# ML estimates for possibly hypothetical materials

According to ML-r2SCAN meta-GGA, the (101) surface of CsTe4 in P21/c has a surface energy σ of 0.14 J m-2.
According to ML-r2SCAN+rVV10, amorphous Ni83Zr17 oxide (remark: a learned potential made the glass) has an elastic modulus of 113 GPa.
At the ML-r2SCAN+rVV10 level, Li<sub>3</sub>Ag<sub>3</sub>PbBr<sub>8</sub> in R3m shows a bulk modulus B<sub>0</sub> of 31.1 GPa.
According to ML-r2SCAN meta-GGA, crystalline Hf3TaN4 on amorphous ZrO2 (remark: a learned potential made the glass; this method failed a lab check) has a metal gate effective work function of 4.08 eV.
At the ML-r2SCAN meta-GGA level, largely disordered LaMg on amorphous HfO2 (remark: a learned potential made the glass; this method failed a lab check) shows a metal gate effective work function of 3.30 eV.
At the ML-r2SCAN meta-GGA level, Fe<sub>6</sub>Sn<sub>7</sub> in P6/mmm shows a bulk modulus B<sub>0</sub> of 90 GPa.
At the ML model of a learned potential level, amorphous Se60La40 oxide shows a density of 4.59 g/cm^3.
According to ML-r2SCAN meta-GGA, CsPaAs2P5Au in P21/m (remark: without LO-TO splitting) has a highest phonon wavenumber at q = 0 (without LO–TO splitting) of 449 cm^-1.
At the ML-r2SCAN meta-GGA level, an amorphous SiO<sub>2</sub>/HfO<sub>2</sub> stack with an oxide layer whose cations are 75% tellurium and 25% lanthanum (remark: a learned potential made the glass; this method failed a lab check; the HfO2 is largely crystalline) shows a V<sub>t</sub> shift of -0.728 V.
At the ML-r2SCAN meta-GGA level, amorphous Zr35Ti36Ni29 (remark: a learned potential made the glass) shows a density of 6.41 g/cm^3.
At the ML-r2SCAN meta-GGA level, Ba5In2Rh in I4/mcm shows a formation enthalpy of -0.35 eV atom⁻¹.
According to ML-HSE06 hybrid DFT, BaMgHf<sub>2</sub>O<sub>6</sub> in Cmmm has an estimated E<sub>g</sub> of 4.96 eV.
At the ML-r2SCAN+rVV10 level, amorphous As49Si28Sn23 oxide (remark: a learned potential made the glass) shows a formation energy per atom (E<sub>form</sub>) of -1.96 eV atom⁻¹.
At the ML-r2SCAN meta-GGA level, amorphous Fe52B23Zr25 (remark: a learned potential made the glass) shows a density of 6.94 g/cm^3.
According to ML-r2SCAN+rVV10, two-layer VTe<sub>2</sub>Br<sub>2</sub> (remark: this method failed a lab check) has an ideal work of separation of 0.240 J m-2.
At the ML-HSE06 + spin-orbit coupling level, AlP<sub>0.125</sub>As<sub>0.875</sub>/GaSb<sub>0.4375</sub>As<sub>0.5625</sub>, (001) orientation, at the in-plane lattice constant of InP (remark: this method failed a lab check) shows a conduction band step from the first layer to the second layer of -0.08 eV.
At the ML model of a dielectric-dependent hybrid + spin-orbit coupling level, β-Ga<sub>1.25</sub>Al<sub>0.75</sub>O<sub>3</sub>/β-AlGaO<sub>3</sub>, (−201) orientation, at the in-plane lattice constant of β-Al<sub>0.75</sub>In<sub>0.5</sub>Ga<sub>0.75</sub>O<sub>3</sub> (remark: this method failed a lab check) shows a valence band step from the second layer to the first layer of 0.08 eV.
According to an ML model of a dielectric-dependent hybrid + spin-orbit coupling, NaSbO<sub>3</sub>/PbHfO<sub>3</sub>, (001) orientation, at the in-plane lattice constant of KNbO<sub>3</sub> (remark: this method failed a lab check) has a conduction band step from the first layer to the second layer of 1.64 eV.
At the ML-r2SCAN+rVV10 with HSE06 band edges level, antimonene monolayer on a Cu (111) electrode (remark: this method failed a lab check) shows a barrier height Φ<sub>Bn</sub> of 0.69 eV.
At the ML-r2SCAN+rVV10 with HSE06 band edges level, monolayer HfS2 on As(0001) (remark: this method failed a lab check) shows a barrier height Φ<sub>Bn</sub> of 0.24 eV.
At the ML-r2SCAN meta-GGA level, Y<sub>2</sub>Mg<sub>3</sub>Ni<sub>21</sub>Ag<sub>6</sub> in I4/mmm shows an estimated E<sub>g</sub> of 0.00 eV.
At the ML-r2SCAN meta-GGA level, Sc<sub>3</sub>AgAu<sub>2</sub>(10-10) in P-3m1 shows a surface energy σ of 1.36 J m-2.
At the ML-r2SCAN+U level, Sr<sub>2</sub>AgMo<sub>2</sub>AsN<sub>12</sub> in P1 (at a temperature of 300 K) shows a κ<sub>L</sub> (isotopically pure) of 1.60 W/(m K).
According to ML-r2SCAN+rVV10, P6<sub>3</sub>/mmc Co (10-10) on top of Fm-3m Cs<sub>2</sub>ZrCl<sub>6</sub> (100) (remark: this method failed a lab check) has a work of separation W<sub>sep</sub> of 0.29 J m-2.
According to ML-r2SCAN meta-GGA, a Hf<sub>2</sub>Cu/diamond (110) Schottky junction has an interface energy of 2.71 J m-2.
At the ML-r2SCAN+rVV10 with HSE06 band edges level, a Pnma BaI<sub>2</sub> (100)/Pm-3m Sr<sub>3</sub>BiN (110) junction shows a valence band step from the substrate to the film of -3.85 eV.
At the ML-r2SCAN meta-GGA level, ZnSi<sub>7</sub>SnGe<sub>7</sub> in R-3m shows a plasma frequency of 1.37 eV.
At the ML-r2SCAN meta-GGA level, La<sub>2</sub>IrAg in P-4m2 shows an estimated E<sub>g</sub> of 0.00 eV.
According to ML-r2SCAN with HSE06's shift, amorphous Al58Hf28Ti14 oxide (remark: a learned potential made the glass; this method failed a lab check) has an estimated Tauc optical gap of 4.35 eV.
According to ML-r2SCAN+rVV10, amorphous Hf39Ta33Mg28 oxide (remark: a learned potential made the glass) has a density of 7.76 g/cm^3.
At the ML-r2SCAN meta-GGA level, K<sub>4</sub>Sr(NH<sub>2</sub>)<sub>6</sub> in C222<sub>1</sub> (remark: without LO-TO splitting) shows a highest phonon wavenumber at q = 0 (without LO–TO splitting) of 3588 cm^-1.
According to ML-r2SCAN+rVV10, two-layer MnCl<sub>2</sub> (remark: this method failed a lab check) has an ideal work of separation of 0.188 J m-2.